Rough figures, taken from calculations and perturbed at random

Formula & System & Theory & Remark & (+/-) transition level above the valence band [eV] \\
\hline
beta-trisilicon tetranitride & Si_N-Ge_Si complex & approximate HSE & Ge_Si–Si_N(+1) can rearrange into a lower defect; the host may rearrange around Ge_Si–Si_N(+1); Ge_Si–Si_N can rearrange into a lower defect & 2.41 \\